Note: every value here is a machine-learned estimate of the named method's result; none was calculated or measured. Some random noise has been added.

The surrogate HSE06 value of the pairing energy (isolated neutral defects minus neutral pair, positive if bound) for Cr occupying one Ge site next to the S-on-Ge substitution in SiGe (F-43m) is 2.0 eV.
For a system consisting of a defect pair in SiGe, ordered as zinc blende (the real alloy is random) with Ag substituting for Si next to Ta at a site normally held by Si (remark: all defects neutral), the surrogate HSE06 pairwise binding energy is 1.1 eV.
When the Pd_i defect in the first coordination shell of an interstitial O atom in Si (Fd-3m) is treated with surrogate HSE06, the binding energy (neutral pair relative to its separate neutral parts, positive if bound) is 0.8 eV.
The predicted attachment energy (one extra neutral interstitial joining a neutral cluster, positive if bound) for F at an interstitial site attached to the B4V cluster in silicon, using surrogate HSE06, is about 3.11 eV.
In the case of the complex formed when the Zr interstitial joins a vacancy with four Sn on neighbouring lattice sites in germanium (remark: all defects neutral), the incremental interstitial binding energy from surrogate HSE06 is 1.9 eV.
